Machine-learning estimates for materials that may not exist (not simulated directly):

ML-G0W0 with spin-orbit coupling run on SrMgO2 (Cmcm, No. 63) finished: predicted band gap = 5.96 eV